Estimated by a model fitted to DFT

Formula & Theory & Remark & Work of separation [J/m²] \\
\hline
hexagonal close-packed Lu(10-10)/zinc-blende AgI(110) stack & ML-r²SCAN+rVV10 & this method failed a lab check: work of separation & 1.9 \\
P63/mmc Ti2GaN(0001) on Pnma TiSi(110) & ML-r²SCAN+rVV10 & - & 3.9 \\
R-3m PtCoO2(01-12) on Pmmn CuTe(001) & ML-r²SCAN+rVV10 & - & 0.6 \\
Sn(100) on top of Ca-terminated CaTiO3(010) & ML-r²SCAN+rVV10 & this method failed a lab check: a work of adhesion's change between two substrates & 0.5 \\